Surrogate-model predictions

crystal	symmetry	case	theory	remark	result
quartz (silicon(IV) oxide)	P3$_2$21	Li atom occupying a Si lattice site paired with a P atom occupying a Si lattice site	ML-hybrid DFT (HSE06)	-	pair binding energy (energy cost of separating the pair) for Li$_{\mathrm{Si}}^{3-}$ + P$_{\mathrm{Si}}^{+}$ → (Li$_{\mathrm{Si}}$–P$_{\mathrm{Si}}$)$^{2-}$ 3.32 eV
4H-carborundum	P6$_3$mc	Bi atom occupying a Si lattice site paired with the N interstitial	estimated hybrid DFT (HSE06)	-	pair binding energy (energy cost of separating the pair) for Bi$_{\mathrm{Si}}^{+}$ + N$_{\mathrm{i}}^{0}$ → (Bi$_{\mathrm{Si}}$–N$_{\mathrm{i}}$)$^{+}$ -0.09 eV
alpha-aluminum(III) oxide	R$\bar{3}$c	P atom occupying an Al lattice site paired with the Cu interstitial	estimated hybrid DFT (HSE06)	shallow levels aren't counted	trap level E$_t$ − E$_v$ (3+/4+) 1.87 eV
NiSi	Pnma	H migration by the interstitial mechanism, orthorhombic	ML-DFT (r2SCAN)	-	migration barrier 0.43 eV
elemental silicon (Si)	-	substitutional C paired with substitutional vanadium	ML-hybrid DFT (HSE06)	-	pair binding energy (energy cost of separating the pair) for neutral pair from neutral constituents 0.47 eV
monoclinic HfO2	P21/c	interstitial Cu next to interstitial Cu	ML-estimated hybrid DFT (HSE06)	shallow levels aren't counted	trap level E$_t$ − E$_v$ (2-/0) 5.13 eV
cubic BAs	F-43m	W on B's site next to interstitial Cr	ML-predicted hybrid DFT (HSE06)	-	pair binding energy (energy cost of separating the pair) for W$_{\mathrm{B}}^{+}$ + Cr$_{\mathrm{i}}^{+}$ → (W$_{\mathrm{B}}$–Cr$_{\mathrm{i}}$)$^{2+}$ 0.27 eV
beta-gallium sesquioxide	-	Si atom occupying a Ga lattice site paired with a Si atom occupying a Ga lattice site	estimated hybrid DFT (HSE06)	-	pair binding energy (energy cost of separating the pair) for Si$_{\mathrm{Ga}}^{+}$ + Si$_{\mathrm{Ga}}^{+}$ → (Si$_{\mathrm{Ga}}$–Si$_{\mathrm{Ga}}$)$^{2+}$ -0.3 eV
HfSiO4	I41/amd	Re migration by the interstitial mechanism, zircon-type, charge +1	estimated DFT (r2SCAN)	-	migration barrier 1.1 eV
wurtzite AlN	P63mc	La on Al's site next to Re on Al's site	ML-hybrid DFT (HSE06)	shallow levels aren't counted	acceptor ionization energy (-/0) 4.53 eV
β-Si3N4	P63/m	La on Si's site next to Zn on Si's site	ML-hybrid DFT (HSE06)	-	pair binding energy (energy cost of separating the pair) for La$_{\mathrm{Si}}^{-}$ + Zn$_{\mathrm{Si}}^{2-}$ → (La$_{\mathrm{Si}}$–Zn$_{\mathrm{Si}}$)$^{3-}$ -1.05 eV
Si2N2O	Cmc21	Mg on Si's site next to P on Si's site	estimated hybrid DFT (HSE06)	-	pair binding energy (energy cost of separating the pair) for Mg$_{\mathrm{Si}}^{2-}$ + P$_{\mathrm{Si}}^{-}$ → (Mg$_{\mathrm{Si}}$–P$_{\mathrm{Si}}$)$^{3-}$ -0.52 eV
rhombohedral perovskite lanthanum aluminium oxide	-	C atom occupying an O lattice site paired with a Si atom occupying an Al lattice site	ML-estimated hybrid DFT (HSE06)	-	pair binding energy (energy cost of separating the pair) for E$_F$ at the VBM -0.83 eV
CuAu-I ordered In$_{0.5}$Ga$_{0.5}$As	-	Al atom occupying an In lattice site paired with the Be interstitial, an ordered alloy	ML-predicted hybrid DFT (HSE06)	-	pair binding energy (energy cost of separating the pair) for neutral pair from neutral constituents -0.02 eV
bixbyite diindium trioxide	-	Mo atom occupying an In lattice site paired with a Sb atom occupying an In lattice site	estimated hybrid DFT (HSE06)	shallow levels aren't counted	trap level E$_t$ − E$_v$ (3+/4+) 1.67 eV
zinc-blende boron nitride	-	Na atom occupying a B lattice site paired with the F interstitial	ML-estimated hybrid DFT (HSE06)	shallow levels aren't counted	trap depth E$_c$ − E$_t$ (3-/2-) 2.33 eV